Formula, Space group, Method, Intrinsic resistivity at 300 K [μΩ cm]
Cr4GaP3, P1, ML-PBEsol, 146
PdAg2, P4/mmm, ML-r2SCAN, 2.3
HfTiTa2B4, Pmm2, ML-PBEsol, 13
Ti4GeSi7, P-1, ML-PBEsol, 19
Ca2MoN, I-43d, ML-r2SCAN, 40
Hf2ReB2, P4/mbm, ML-PBEsol, 12
HfRh2Si2, I4/mmm, ML-r2SCAN, 20
CaTmAl9Si2Pt5, I41/amd, ML-r2SCAN, 25